crystal; symmetry; theory; estimated Eg [eV]
BaPd₂Sc₅; P6̄; ML-r2SCAN meta-GGA; 0.00
Mg₁₄InZn; P4/mmm; ML-r2SCAN meta-GGA; 0.00
Cu2MgSiO4; Pc; ML-r2SCAN meta-GGA; 0.66
Y₃ScAg₄; Fdd2; ML-r2SCAN meta-GGA; 0.00